Estimates, from a fitted model

# ML-estimated melting temperature [kelvins]; ML-estimated thermal conductivity [W m⁻¹ K⁻¹]; ML-estimated polycrystalline bulk modulus [GPa]
CsCo2Cl3 787 0.91 18.4
CeSi₅PdPt 1547 14.9 129
La₀.₉₉Nd₀.₀₁ 1190 11.1 27.4
GdIn₂ 1497 12.9 60
Ag₂Ge(AsSe₃)₂ 699 0.425 29.4
Dy26As8In9 1920 11.8 70
ScIn₂ (Fd3̄m, no. 227) 1339 21.7 71
NaAs 859 1.38 26.3
O3Au (Pm-3n) 604 7.4 36.1
Cs3AsS3 892 0.57 14.9
CsAlH₃Cl₇ 344 0.64 8.8
CuVNbS4 (Fd-3m) 1386 1.41 101
Tm₂Os 1850 20.9 94
SnS0.83O0.17 1029 1.03 33.2
MnAlGaSe4 1306 2.20 42.9
K₃HoCl₆ 1010 1.23 17.0
LaAg₂Cl₅ 772 0.417 33.9
BiCoEr (P-62m) 1470 1.87 89
Rb3EuBr6 924 0.87 13.7
V₂SiCl₆O₄ 441 1.65 13.0
CrBI₆ 545 0.96 11.3
AlCr₃O₆ 2433 8.4 228
NdBr₅ (P6/mmm, no. 191) 600 0.59 14.3
Rb₆Sn₅Br₂₂ 662 0.415 11.1
K2CeCl5 930 0.96 21.8
PrCl₀.₄₆Br₀.₅₄O 1658 2.29 69
Ag2Se3Zr 1180 0.423 48.0
Y₈Ru 1361 1.27 45.5
Rb8CeNb2NiO12 1349 0.95 49.5
ZrF3 (C2/m) 1095 10.1 32.9
Cs₉Gd₂Ga₃H₂₄ 757 1.19 16.4
K₅S₃ 1112 1.99 24.4